Estimated by a model fitted to DFT

[estimated r2SCAN+rVV10] tetragonal ZrS (001)/orthorhombic NiGe (001) junction: separation work = 1 J m⁻²
[estimated r2SCAN+rVV10] tetragonal IrO₂ (101)/cubic SrF₂ (111) junction (remark: this method failed a lab check: work of separation): separation work = 1.02 J m⁻²
[estimated r2SCAN+rVV10] tetragonal Ni₂B (211)/hexagonal Ru (0001) junction: separation work = 4.83 J m⁻²
[estimated r2SCAN+rVV10] Hf (0001)/Pb-ended tetragonal perovskite-structured PbTiO₃ (100) (remark: this method failed a lab check: a work of adhesion's change between two substrates): ideal work of separation (W_sep) = 1.82 J m⁻²
[estimated r2SCAN+rVV10] TiAl (101)/C40-structured TaSi₂ (11−21) (remark: this method has passed no lab check, and failed one on pairs that react): ideal work of separation (W_sep) = 3.58 J m⁻²
[estimated r2SCAN+rVV10] P42/n Nb3Si(100) on P6/mmm ScB2(11-20): separation work = 4.45 J m⁻²
[estimated r2SCAN+rVV10] orthorhombic Au₂O₃ (100)/rhombohedral KLaO₂ (0001) junction: separation work = 1.46 J m⁻²
[estimated r2SCAN+rVV10] cubic Nb₃Ge (100)/tetragonal MoO₂ (100) junction: separation work = 2.63 J m⁻²
[estimated r2SCAN+rVV10] cubic MgCu₂ (111)/cubic Al (100) junction: separation work = 3 J m⁻²
[estimated r2SCAN+rVV10] orthorhombic ScGe (111)/orthorhombic ZrSi₂ (010) junction: separation work = 2.38 J m⁻²
[estimated r2SCAN+rVV10] Pnma PtSi(101) on R-3m KSmS2(0001) (remark: this method failed a lab check: work of separation): separation work = 0.37 J m⁻²
[estimated r2SCAN+rVV10] P63/mcm Y5Ge3(0001) on Fm-3m SrF2(111) (remark: this method failed a lab check: work of separation): separation work = 0.87 J m⁻²
[estimated r2SCAN+rVV10] SnSe (100) [Pnma]/tetragonal SrZnF₄ (112) junction: separation work = 0.34 J m⁻²
[estimated r2SCAN+rVV10] P63/mmc Mg(0001) on P4/mmm MnAl(001): separation work = 2.18 J m⁻²
[estimated r2SCAN+rVV10] orthorhombic BaBr₂ (100)/orthorhombic Ca₂Ge (011) junction: separation work = 0.54 J m⁻²
[estimated r2SCAN+rVV10] hexagonal Os (10-10)/cubic K (110) junction: separation work = 1.46 J m⁻²